{"compound": "amorphous 51SrO·49GeO2", "method": "ML-hybrid DFT (HSE06)", "remark": "a learned potential made the glass", "predicted energy gap including band tails [eV]": 4.62}
{"compound": "amorphous 50SiO2·16.3Y2O3·25.6TiO2·8.1MgO", "method": "ML-DFT (r2SCAN)", "remark": "a learned potential made the glass", "predicted energy gap including band tails [eV]": 3.36}
{"compound": "amorphous Y52Si22Al16Ti10 oxynitride with 20% N", "method": "ML-DFT (r2SCAN)", "remark": "a learned potential made the glass", "predicted energy gap including band tails [eV]": 2.90}
{"compound": "amorphous As61Al21Mg18 oxynitride with 16% N", "method": "ML-hybrid DFT (HSE06)", "remark": "a learned potential made the glass", "predicted energy gap including band tails [eV]": 3.86}
{"compound": "a-Si0.49Sr0.43La0.08O0.765N0.51", "method": "ML-hybrid DFT (HSE06)", "remark": "a learned potential made the glass", "predicted energy gap including band tails [eV]": 3.58}
{"compound": "amorphous 65.5SiO2·17La2O3·17.5SrO", "method": "ML-DFT (r2SCAN)", "remark": "a learned potential made the glass", "predicted energy gap including band tails [eV]": 4.51}
{"compound": "a-As13S87", "method": "ML-hybrid DFT (HSE06)", "remark": "a learned potential made the glass", "predicted band gap Eg excluding band-tail states [eV]": 3.06}
{"compound": "amorphous 81.8GeO2·12.5Y2O3·4.5TiO2·1.1La2O3", "method": "ML-DFT (r2SCAN)", "remark": "a learned potential made the glass", "predicted energy gap including band tails [eV]": 3.66}
{"compound": "amorphous Ge10Si15As13Se62", "method": "ML-hybrid DFT (HSE06)", "remark": "a learned potential made the glass", "predicted band gap Eg excluding band-tail states [eV]": 2.47}
{"compound": "a-La0.63Si0.29Y0.08O1.196N0.299", "method": "ML-hybrid DFT (HSE06)", "remark": "a learned potential made the glass", "predicted energy gap including band tails [eV]": 4.06}
{"compound": "a-As15Te68S17", "method": "ML-hybrid DFT (HSE06)", "remark": "a learned potential made the glass", "predicted band gap Eg excluding band-tail states [eV]": 1.32}
{"compound": "a-Ge5Si9Te24Se62", "method": "ML-hybrid DFT (HSE06)", "remark": "a learned potential made the glass", "predicted band gap Eg excluding band-tail states [eV]": 1.88}
{"compound": "a-Ge0.79Sc0.21O1.45N0.297", "method": "ML-hybrid DFT (HSE06)", "remark": "a learned potential made the glass", "predicted energy gap including band tails [eV]": 3.91}
{"compound": "amorphous Si51Y36Ni13 oxynitride with 31% N", "method": "ML-DFT (r2SCAN)", "remark": "a learned potential made the glass", "predicted energy gap including band tails [eV]": 2.99}
{"compound": "a-As14Sb18Te68", "method": "ML-r2SCAN+D3", "remark": "a learned potential made the glass", "predicted band gap Eg excluding band-tail states [eV]": 0.89}
{"compound": "a-Si15As32Sb16Te30Se7", "method": "ML-hybrid DFT (HSE06)", "remark": "a learned potential made the glass", "predicted band gap Eg excluding band-tail states [eV]": 1.55}
{"compound": "amorphous Si39Mg36La25 oxide", "method": "ML-DFT (r2SCAN)", "remark": "a learned potential made the glass", "predicted energy gap including band tails [eV]": 4.35}
{"compound": "amorphous La48Al34Si9Ti9 oxide", "method": "ML-DFT (r2SCAN)", "remark": "a learned potential made the glass", "predicted energy gap including band tails [eV]": 3.83}
{"compound": "a-Ga2Si8S90", "method": "ML-hybrid DFT (HSE06)", "remark": "a learned potential made the glass", "predicted band gap Eg excluding band-tail states [eV]": 3.23}
{"compound": "amorphous Sr57Al25Sb18 oxide", "method": "ML-DFT (r2SCAN)", "remark": "a learned potential made the glass", "predicted energy gap including band tails [eV]": 3.34}
{"compound": "amorphous Si84Ca12Mg4 oxide", "method": "ML-hybrid DFT (HSE06)", "remark": "a learned potential made the glass", "predicted energy gap including band tails [eV]": 5.68}
{"compound": "a-As48Sb27Se25", "method": "ML-hybrid DFT (HSE06)", "remark": "a learned potential made the glass", "predicted band gap Eg excluding band-tail states [eV]": 1.52}
{"compound": "amorphous Al52Ta35La13 oxide", "method": "ML-DFT (r2SCAN)", "remark": "a learned potential made the glass", "predicted energy gap including band tails [eV]": 3.95}
{"compound": "amorphous Si84La16 oxide", "method": "ML-DFT (r2SCAN)", "remark": "a learned potential made the glass", "predicted energy gap including band tails [eV]": 4.56}